Machine-learning estimates, not calculations

rhombohedral Ti8C5(01-15) on top of cubic praseodymium hexaboride (111) by ML-predicted r2SCAN+rVV10 => work of separation 2.47 J/m²
Pm-3m NiAl(110) on Pm-3m CsPbBr3(110) by ML-predicted r2SCAN+rVV10 (remark: this method failed a lab check: work of separation) => work of separation 0.5 J/m²
L10 NbIr(101) on top of Heusler Co2FeGa(100) by ML-predicted r2SCAN+rVV10 => work of separation 4.48 J/m²
L12 ThRh3(110) on top of tetragonal PdHg(111) by ML-predicted r2SCAN+rVV10 => work of separation 3.18 J/m²